Zr9Nb4S in P63/mmc; ML-r2SCAN meta-GGA; width of the hyperbolic region: 0.000 eV
tetragonal BiSn$_{2}$Pu in P4/mmm; ML-r²SCAN+rVV10; width of the hyperbolic region: 0.000 eV
orthorhombic Tm$_{2}$Te$_{5}$ in Cmcm; ML-r²SCAN+rVV10; width of the hyperbolic region: 1.460 eV
Pr2Cu6Ge3 in P-62m; ML-r2SCAN meta-GGA; width of the hyperbolic region: 0.000 eV